# Surrogate-model predictions for materials that may not exist (not simulated directly)

When an oxygen-for-arsenic substitution in ordered AlAs₀.₈₇₅P₀.₁₂₅ (F-43m) (in the growth regime where the defect forms most readily) is calculated with ML-r²SCAN+rVV10 with HSE06 band edges (remark: further charges may be stable), the formation energy (EF = Eg/2) is 2.71 eV.
We ran ML-r²SCAN with HSE06 band edges on a molybdenum interstitial in La₃₆WMo₅O₇₂ (P-1) (in the growth regime where the defect forms most readily) (remark: further charges may be stable) and found that its formation energy (EF = Eg/2) is -1.06 eV.
We ran ML-r²SCAN with HSE06 band edges on an oxygen interstitial in Ni₂MoO₄ (Fddd) (in the growth regime where the defect forms most readily) (remark: further charges may be stable) and found that its formation energy (EF = Eg/2) is 1.35 eV.
When a copper-for-nitrogen substitution in Sr₂VN₃ (C2/c) (in the growth regime where the defect forms most readily) is calculated with ML-r²SCAN with HSE06 band edges (remark: further charges may be stable), the formation energy (EF = Eg/2) is 1.85 eV.
When a niobium vacancy defect in ordered Ag₃Ta₀.₅Nb₀.₅Se₄ (F-43m) (in the growth regime where the defect forms most readily) is calculated with ML-r²SCAN with HSE06 band edges (remark: further charges may be stable), the formation energy (EF = Eg/2) is 2.14 eV.
We ran ML-r²SCAN with HSE06 band edges on a chlorine-for-selenium substitution in ordered ZnSe₀.₅S₀.₅ (P-4m2) (in the growth regime where the defect forms most readily) (remark: further charges may be stable) and found that its formation energy (EF = Eg/2) is 0.12 eV.
We ran ML-r²SCAN+rVV10 with HSE06 band edges on Mg on Sr's site in Sr2Mg3S5 (R-3m) (in the growth that favours it most) (remark: further charges may be stable) and found that its formation energy (EF = Eg/2) is 0.01 eV.
We ran ML-r²SCAN with HSE06 band edges on a lanthanum-for-mercury substitution in Na₂HgO₂ (I4/mmm) (in the growth regime where the defect forms most readily) (remark: further charges may be stable) and found that its formation energy (EF = Eg/2) is 2.65 eV.
When interstitial C in GeSi3O8 (P3221) is calculated with an ML model of the study of a defect (r²SCAN, against HSE06's band edges) (remark: further charges may be stable), the defect formation energy for a midgap Fermi level, minimized over the allowed atomic chemical potentials is 4.82 eV.
We ran ML-r²SCAN with HSE06 band edges on interstitial H in TiO2 (P42/mnm) (in the growth that favours it most) (remark: further charges may be stable) and found that its formation energy (EF = Eg/2) is -0.04 eV.
We ran ML-r²SCAN with HSE06 band edges on an yttrium-for-strontium substitution in SrClF (P4/nmm) (in the growth regime where the defect forms most readily) (remark: further charges may be stable) and found that its formation energy (EF = Eg/2) is -1.63 eV.
When an arsenic-for-silicon substitution in SiO₂ (C222₁) (in the growth regime where the defect forms most readily) is calculated with ML-r²SCAN with HSE06 band edges (remark: further charges may be stable), the formation energy (EF = Eg/2) is 1.70 eV.
When an interstitial hydrogen atom in InGeSe₃ (P-31m) is calculated with an ML model of the study of a defect (r²SCAN+rVV10, against HSE06's band edges) (remark: further charges may be stable), the defect formation energy for a midgap Fermi level, minimized over the allowed atomic chemical potentials is 1.09 eV.
When a samarium-for-zinc substitution in ordered ZnTe₀.₅Se₀.₅ (P3m1) (in the growth regime where the defect forms most readily) is calculated with ML-r²SCAN+rVV10 with HSE06 band edges (remark: further charges may be stable), the formation energy (EF = Eg/2) is 1.26 eV.
We ran ML-r²SCAN with HSE06 band edges on a magnesium interstitial in Mg₂GeO₄ (Cmc2₁) (in the growth regime where the defect forms most readily) (remark: further charges may be stable) and found that its formation energy (EF = Eg/2) is 3.75 eV.
We ran ML-r²SCAN+rVV10 with HSE06 band edges on Si on Ga's site in CdGa4Sb4Se (R3m) (in the growth that favours it most) (remark: further charges may be stable) and found that its formation energy (EF = Eg/2) is 0.57 eV.
We ran an ML model of the study of a defect (r²SCAN+rVV10, against HSE06's band edges) on a lithium-for-mercury substitution in HgSe (P3₂21) (remark: further charges may be stable) and found that its defect formation energy for a midgap Fermi level, minimized over the allowed atomic chemical potentials is 0.32 eV.
When an aluminum-for-germanium substitution in TiPtGe (F-43m) (in the growth regime where the defect forms most readily) is calculated with ML-r²SCAN with HSE06 band edges (remark: further charges may be stable), the formation energy (EF = Eg/2) is -0.23 eV.
When a nickel-for-magnesium substitution in AgMg₂InSe₄ (Cm) (in the growth regime where the defect forms most readily) is calculated with ML-r²SCAN+rVV10 with HSE06 band edges (remark: further charges may be stable), the formation energy (EF = Eg/2) is 0.58 eV.
When Zr on O's site in Sc2ZrO5 (P21/c) (in the growth that favours it most) is calculated with ML-r²SCAN with HSE06 band edges (remark: further charges may be stable), the formation energy (EF = Eg/2) is 0.62 eV.
When an arsenic vacancy defect in Ti₂Pt₂AlAs (I-42d) (in the growth regime where the defect forms most readily) is calculated with ML-r²SCAN with HSE06 band edges (remark: further charges may be stable), the formation energy (EF = Eg/2) is 3.37 eV.
We ran ML-r²SCAN with HSE06 band edges on a scandium-for-phosphorus substitution in Ag₃In₂Ge₃P₆ (I-43m) (in the growth regime where the defect forms most readily) (remark: further charges may be stable) and found that its formation energy (EF = Eg/2) is 2.54 eV.
We ran an ML model of the study of a defect (r²SCAN, against HSE06's band edges) on a magnesium-for-aluminum substitution in Na₃Ca₃AlP₄ (P6₃mc) (remark: further charges may be stable) and found that its defect formation energy for a midgap Fermi level, minimized over the allowed atomic chemical potentials is 0.21 eV.
We ran ML-r²SCAN with HSE06 band edges on an interstitial hydrogen atom in B₄SnS₇ (Pc) (in the growth regime where the defect forms most readily) (remark: further charges may be stable) and found that its formation energy (EF = Eg/2) is 1.75 eV.